Within ML-DFT (r2SCAN), KY6Au4 in P6/mmm is found to have a heat of formation of -0.60 eV per atom.

Within ML-r²SCAN+D4, FeB₈N₈ in P3m1 is found to have a heat of formation of -1.10 eV per atom.

Within ML-r²SCAN+rVV10, Ga₂CuBa in Cmcm is found to have a heat of formation of -0.38 eV per atom.

Within ML-DFT (r2SCAN), V₃TlHfGeO₁₂ in R3̄c is found to have a heat of formation of -2.51 eV per atom.